ML estimates for real and hypothetical materials:

[ML-r2SCAN+rVV10] Sr3SbN (No. 194): m_e* = 0.35 m0